Machine-learning estimates, not calculations

ML-predicted HSE06 gives S on Si's site next to interstitial Na in 3C-SiC (space group F-43m) a complex binding energy (positive means attraction) for E_F at the CBM of 0.66 eV.